Estimates, from a fitted model

# ML-estimated modulus of rigidity [GPa]; ML-estimated bulk modulus [GPa]; ML-estimated formation enthalpy per atom [eV/atom]; ML-estimated point of fusion [K]; ML-estimated linear thermal expansion coefficient [10⁻⁶/K]
V0.768Hf0.032B1.6C0.4 (#191): 200 240 -0.57 2700 6.9
Sr3GeC2: 26.0 46 -0.30 1400 15.0
Mo0.83Re0.17: 130 280 -0.01 2600 5.7
Zr0.7965Sn0.0885Cr0.112O0.0018: 45.5 100 -0.24 1700 9.2
KCaF3: 28.1 50 -3.74 1400 21.5
V4SiO2: 113 200 -1.49 2000 9.9
Cu2Ga0.02Ge0.98Se3: 22.8 51 -0.30 980 9.5
SbNbCr2O8 (#136): 110 190 -2.31 2000 5.0